Machine-learning estimates, not calculations

When vanadium hopping between interstitial positions in O2Zr (P21/c) (monoclinic, +4 charge state) is calculated with estimated HSE06 hybrid DFT, the migration barrier is 2.15 eV. When interstitial vanadium diffusion in WSe2 (tungsten diselenide) (P63/mmc) (bulk 2H, doubly positive) is calculated with ML-r²SCAN, the migration barrier is 1.48 eV. We ran ML-predicted r2SCAN on Nb substituting Si and migrating via a Si vacancy with charge 0 in Si (diamond-cubic) and found that its diffusion barrier is 2.04 eV.